| Compound | Functional | Valence offset (film less substrate) [eV] |
|---|---|---|
| R-3c AlF3(10-14) on Pm-3m BaSnO3(110) | ML-r²SCAN+rVV10 with HSE06 band edges | -3.43 |
| R-3 Ba2BiSbO6(11-20) on Pmn21 Ag3PS4(100) | ML-r²SCAN+rVV10 with HSE06 band edges | -0.12 |
| RuSb2 (110)/rhombohedral Al2O3 (01-12) interface | ML-r²SCAN+rVV10 with HSE06 band edges | 3.50 |
| WO3 (001)/Cs2S3 (010) interface | ML-r²SCAN+rVV10 with HSE06 band edges | -1.78 |
| CuInO2 (01-12)/InGaO3 (0001) interface | ML-r²SCAN+rVV10 with HSE06 band edges | 2.29 |
| MgNb2O6 (100)/BaSnO3 (100) interface | ML-r²SCAN+rVV10 with HSE06 band edges | -1.00 |
| SnF3 (110)/GaP (110) interface | ML-r²SCAN+rVV10 with HSE06 band edges | -2.01 |
| BaTe (100)/Sr2ZnBi2 (010) (Ibam) interface | ML-r²SCAN+rVV10 with HSE06 band edges | -1.91 |